Rough figures, taken from calculations and perturbed at random

Q: What does approximate hybrid DFT (HSE06) give for a defect pair of a Si-for-Ga substitution and a C-for-N substitution in gallium nitride (GaN)?
A: The pairing energy (energy cost of separating the pair) for Fermi level at the conduction band minimum is 0.7 eV.

Task: estimate the approximate hybrid DFT (HSE06) result for a defect pair of a Ta-for-Hf substitution and a N-for-O substitution in m-hafnia.
Answer: pairing energy (energy cost of separating the pair) for N<sub>O</sub>[2+] + Ta<sub>Hf</sub>[+] -> (N<sub>O</sub>-Ta<sub>Hf</sub>)[3+] -0.22 eV

Task: estimate the approximate hybrid DFT (HSE06) result for a defect pair of a F-for-O substitution and an Al-for-Ge substitution in α-quartz germania.
Answer: pairing energy (energy cost of separating the pair) for Al<sub>Ge</sub>[−] + F<sub>O</sub>[+] -> (Al<sub>Ge</sub>-F<sub>O</sub>)[0] 1.54 eV

Q: What does approximate hybrid DFT (HSE06) give for a defect pair of an Y-for-Zr substitution and a Ca-for-Zr substitution in monoclinic zirconium dioxide in P2<sub>1</sub>/c, no. 14?
A: The pairing energy (energy cost of separating the pair) for Fermi level in the middle of the gap is -0.15 eV.